Estimates, from a fitted model

# ML-estimated bulk modulus [GPa]; ML-estimated Debye temperature [kelvins]
Ho$_{2}$O$_{6}$Te: 156 420
Al$_{8}$H$_{4}$Tm: 74 463
EuPd$_{2.68}$Cu$_{0.32}$B$_{0.32}$ (Pm$\bar{3}$m, no. 221): 122 223
CCr$_{2}$: 242 662
Sb$_{2}$Sn$_{2}$Tm$_{5}$: 67 223
Al$_{3}$C$_{3}$Pr: 152 649
CoPrSe$_{3}$: 71 247
Ca0.12Mn2.43Al1.98Co0.47Si1.8Ge1.2O12 (Ia-3d): 175 666
P$_{0.5}$V$_{1.5}$O$_{3}$: 133 538
HoPt$_{3}$Si: 171 253
Ti4AlSi3: 139 637
GePd$_{2}$: 158 255
Se$_{5}$Ti$_{2}$: 45.1 237
iron trihydride (R$\bar{3}$c, no. 167): 99 735
LiH$_{4}$CNO$_{2}$ (P2$_{1}$/c, no. 14): 17.8 395
FeRh$_{3}$ (P6$_{3}$/mmc, no. 194): 233 431
Fe$_{3}$O$_{9}$Sr$_{3}$Yb: 135 426
Ga$_{0.75}$Al$_{0.25}$Sb: 56 277
BeBiTeCl3: 21.1 159
Fe$_{1.05}$Te$_{0.92}$S$_{0.08}$: 36.4 198
RhRu$_{2}$: 289 506
trititanium tetranitride: 252 768
TeAl2S4: 23.5 273
silver monohydride: 55 233
Eu$_{17}$Se$_{15}$: 51 226
Nb0.4S0.6Si2: 127 581
B$_{2}$In: 129 437
Ba$_{0.3}$Eu$_{0.7}$O: 93 320
CuRuTi (I4mm, no. 107): 182 382
Pr2Os2O7: 177 428
P$_{3}$Sb$_{7}$: 39.8 223
ErOs$_{4}$Sb$_{12}$: 112 263